Surrogate-model predictions for materials that may not exist (not simulated directly).

Task: estimate the ML-r2SCAN result for CaPr₂Al₈SiIr₂ (R3̄m, no. 166).
Answer: reflectance (650 nm) 50.7 %

Task: estimate the ML-r2SCAN shifted to the HSE06 gap result for NaHfO(AsO4) (P3c1).
Answer: predicted onset above band gap 0.422 eV